Formula & Theory & Remark & W_sep [J m⁻²] \\
\hline
hexagonal PdTe (10-10)/orthorhombic CaSnO3 (001) junction & ML-r2SCAN+rVV10 & this method failed a lab check & 0.6 \\
orthorhombic BaTiO3 (100)/orthorhombic Rb2P3 (011) junction & ML-r2SCAN+rVV10 & this method failed a lab check & 0.7 \\
tetragonal Hf2Ge (101)/cubic ScN (100) junction & ML-r2SCAN+rVV10 & this method failed a lab check & 2.0 \\
trigonal PtSe2 (0001)/Zr5Al3As (10-11) (P63/mcm) junction & ML-r2SCAN+rVV10 & this method failed a lab check & 2.0 \\
P63mc InN(10-10) on R-3c InF3(01-12) & ML-r2SCAN+rVV10 & this method failed a lab check & 1.3 \\
rhombohedral AlF3 (01-12)/trigonal BaSb2O6 (10-11) junction & ML-r2SCAN+rVV10 & this method failed a lab check & 1.1 \\
P63/mmc Ti2AlN(0001) on P63/mmc CuScO2(11-20) & ML-r2SCAN+rVV10 & this method failed a lab check & 2.8 \\
Fm-3m Na2Te(111) on R-3m RbDyS2(0001) & ML-r2SCAN+rVV10 & this method failed a lab check & 0.4 \\